barium difluoride (Fmmm)
functional: ML-r2SCAN
remark: without LO-TO splitting
top optical phonon: 305 cm-1

CuRh₂Se₄ (C2/m)
functional: ML-r2SCAN
plasma frequency: 2.61 eV

amorphous Ti0.65Bi0.23La0.12O1.825
functional: ML-r2SCAN+rVV10
remark: a learned potential made the glass
density: 5.65 g/cm³

cubic AgCl (100) grown on cubic CsCl (100)
functional: ML-r2SCAN+rVV10 with HSE06 band edges
valence offset (film less substrate): 1.75 eV

Sc4MnIr3Pd2Au (R-3m)
functional: ML-r2SCAN
plasma frequency: 3.33 eV

Ca₂Pd₂Si₂B (C2/m)
functional: ML-r2SCAN, quasi-harmonic to first order
mean linear thermal expansion at 300 K by r2SCAN: 11.9 10⁻⁶/K

glassy La₀.₆₅Si₀.₃₅O₁.₀₃₉N₀.₄₂₄
functional: ML-r2SCAN
remark: a learned potential made the glass
formation energy: -2.82 eV/atom

Ta3Sb on amorphous Al2O3
functional: ML-r2SCAN
remark: a learned potential made the glass; this method failed a lab check
effective work function: 4.30 eV

HfBiS₂O₂ (C2/m), Bi_O
functional: an ML model of the study of a defect (r2SCAN+rVV10, against HSE06's band edges)
remark: further charges may be stable
defect's formation energy in mid-gap, under the growth that favours it: 3.67 eV

amorphous Si70La26V4 oxynitride with 39% N
functional: ML-r2SCAN
remark: a learned potential made the glass
formation energy: -2.36 eV/atom

Sb (0001) in contact with LaAlO₃ (101̄0)
functional: ML-r2SCAN+rVV10 with HSE06 band edges
electron barrier: 2.23 eV

Li2BaSe2 (I4/mmm)
functional: ML-r2SCAN
mean electron mass: 0.47 m_e